Formula	Symmetry	Case	Theory	Remark	Result
a-Ge–Sb–Se (20 at.% Ge, 25 at.% Sb and 55 at.% Se)	-	-	ML-DFT-HSE06	a learned potential made the glass	predicted electronic band gap ignoring tail states 1.8 eV
2L-NiS	-	-	ML-r2SCAN+rVV10	this method failed a lab check	work of separation 0.45 J m⁻²
Sr3Nb2O8	#12	-	ML-DFT-r2SCAN	-	r2SCAN electronic dielectric constant 3.3
Nb7B2N6	#194	-	ML-DFT-r2SCAN	-	modulus of elasticity in shear 209 GPa
phosphorene monolayer in contact with graphite	-	-	ML-r2SCAN+rVV10	-	unrelaxed work of adhesion 0.3 J m⁻²
ClGaBi3	#46	-	ML-r2SCAN+rVV10	-	plasma frequency 2.8 eV
Zr3WMo2H4	#38	(122) face	an ML model of the study of adsorption in HSE06+D4 (starting from r2SCAN's structures)	-	E_ads of CO (HSE06+D4) -3.0 eV
a-ZrO2 with a crystalline IrTaC2 metal gate	-	-	ML-DFT-r2SCAN	a learned potential made the glass	unrelaxed W_sep 2.0 J m⁻²